formula, symmetry, case, functional, remark, result
In0.8125Ga0.1875As0.5P0.5/AlAs interface grown on GaP(001), -, -, ML-HSE06 + spin-orbit coupling, this method failed a lab check, CBO (AlAs − In0.8125Ga0.1875As0.5P0.5) 0.14 eV
Al0.125Ga0.875As0.375Sb0.625/In0.375Al0.625As0.25P0.75 on GaAs(001), -, -, ML-HSE06 + spin-orbit coupling, this method failed a lab check, CBO (In0.375Al0.625As0.25P0.75 − Al0.125Ga0.875As0.375Sb0.625) -0.13 eV
LaSn–a-Al2O3 interface, -, -, ML-r2SCAN, a learned potential made the glass, rigid work of separation 2.12 J m-2
Mo3Al–a-HfO2 interface, -, -, ML-r2SCAN, a learned potential made the glass, rigid work of separation 2.34 J m-2
Hf3Cu–a-Al2O3 interface, -, -, ML-r2SCAN, a learned potential made the glass, rigid work of separation 3.53 J m-2
Cs9PTe3, "Pm-3m, no. 221", -, ML-r2SCAN+rVV10, -, G-modulus 5.8 GPa
YSi2 (10-10) [P6/mmm]/CaO (100) [Fm-3m] Schottky contact, -, -, ML-r2SCAN+rVV10 with HSE06 band edges, this method failed a lab check, n-SBH 1.82 eV
Cu2Sb6Y3, "I4/mmm, no. 139", -, ML-r2SCAN, -, estimated bandgap energy 0.00 eV
amorphous Al56Mo44 oxide, -, -, ML-r2SCAN, a learned potential made the glass, static relative permittivity εr 9.7
MgRh4Sn3, "I4/mmm, no. 139", -, ML-r2SCAN, -, G-modulus 57 GPa
Ti3Si, Pm-3n, "Ti and Si on each other's sites, charge: 0", ML-r2SCAN, -, close anti-site pair energy 1.74 eV
Tl2Hf4O9, C2/m, (11-2) surface, ML-r2SCAN, -, ionisation energy 5.77 eV
Ba10O8S2Se7Zn7, "Cmcm, no. 63", -, ML-r2SCAN, -, hole effective mass 1.18 m_e
Cl3Li6N, "Ibca, no. 73", "chlorine self-interstitial, in the growth environment that most promotes this defect", ML-r2SCAN with HSE06 band edges, further charges may be stable, midgap formation energy 2.50 eV
GeLiO2, "P-1, no. 2", "neutral vacant germanium site, in the germanium-rich limit", ML-r2SCAN+rVV10, -, defect formation energy 4.42 eV
BaCa2Ge2Li2, "R-3m, no. 166", (10-11) slab, ML-r2SCAN+rVV10, -, ionisation energy 2.53 eV
MnZn3Te4, I-42m, -, ML-r2SCAN, -, B0 47.8 GPa
actinium oxide (Ac2O3), "Cmcm, no. 63", -, ML-r2SCAN, without LO-TO splitting, highest optical phonon frequency at Γ 497 cm-1
Ge4Te3Se, P2/c, "(011) surface, from the bulk band edges", ML-HSE06, -, ionisation energy 4.51 eV
Al2MgN4Si, "I-42m, no. 121", beryllium in an interstitial position, "an ML model of the study of a defect (r2SCAN, against HSE06's band edges)", further charges may be stable, "formation energy of the defect with the Fermi level at mid-gap, under growth conditions that favour it 1.39 eV"
CuNiPt, "P4/nmm, no. 129", -, "ML-r2SCAN, quasi-harmonic to first order", -, average linear CTE at room temperature (r2SCAN) 12.0 ×10⁻⁶ K⁻¹
NiS (11-20) [R3m]/MnO (100) [Fm-3m] Schottky contact, -, -, ML-r2SCAN+rVV10 with HSE06 band edges, this method failed a lab check, n-SBH 2.00 eV
praseodymium indate perovskite, -, "vacant oxygen site, in the growth environment that most promotes this defect", ML-r2SCAN with HSE06 band edges, further charges may be stable, midgap formation energy 0.70 eV
TiAlN2 (001) [P4/mmm] [rock salt (100)]/BeO (10-10) [P6_3mc] Schottky contact, -, -, ML-r2SCAN+rVV10 with HSE06 band edges, this method failed a lab check, n-SBH 3.67 eV